ML-HSE predicts that Cu<sub>2</sub>S (cuprous sulfide) (Pn-3m) has a predicted electronic band gap of 2.56 eV. ML-r²SCAN gives ordered FeSn<sub>0.5</sub>Ge<sub>0.5</sub> (P6mm) a formation energy of 0.07 eV/atom. ML-r2SCAN+U gives CoIn<sub>2</sub>O<sub>6</sub>Sc (R3) (at 300 K) a κ<sub>L</sub> (isotopically pure) of 12.5 W/m·K. ML-r2SCAN with HSE06 band edges predicts that Al<sub>Hf</sub> in Ge<sub>2</sub>HfO<sub>6</sub> (C2/c) (in the growth that favours it most) (remark: further charges may be stable) has a formation energy ΔE<sub>f</sub> with the Fermi level at the center of the bandgap of 0.90 eV. ML-r²SCAN gives YS on diamond(110) an areal energy density of the interface of 3.99 J/m^2. ML-r2SCAN+rVV10 predicts that Ba<sub>3</sub>F<sub>12</sub>Fe<sub>2</sub> (P4/mbm) has a formation energy of -3.52 eV/atom. ML-r2SCAN+rVV10 with HSE06 band edges gives BiOBr monolayer on a ZrTe<sub>2</sub> electrode (remark: this method failed a lab check) an n-SBH of 0.13 eV. ML-r²SCAN predicts that an AlSb/amorphous ZrO<sub>2</sub> stack (remark: a learned potential made the glass; this method failed a lab check) has a Φ<sub>m</sub>,eff of 3.67 eV. ML-r2SCAN+rVV10 predicts that CaSO<sub>4</sub>(100) covered by YRh<sub>2</sub>(110) (remark: this method failed a lab check) has an ideal work of separation (W<sub>sep</sub>) of 0.88 J/m^2. ML-r²SCAN gives crystalline Re3HfN4 on amorphous HfO2 with 7 O/nm² between them (remark: a learned potential made the glass; this method failed a lab check) a Φ<sub>m</sub>,eff of 5.07 eV. ML-HSE06+SOC predicts that the Ga<sub>0.1875</sub>In<sub>0.8125</sub>As/ZnTe<sub>0.75</sub>S<sub>0.25</sub> heterojunction, coherently strained to (110)-oriented GaAs (remark: this method failed a lab check) has a VBM of In<sub>0.8125</sub>Ga<sub>0.1875</sub>As relative to ZnS<sub>0.25</sub>Te<sub>0.75</sub> of 0.32 eV. ML-r2SCAN+U predicts that RbTlUCl6 (P-31c) has an average electron effective mass of 33 m_0.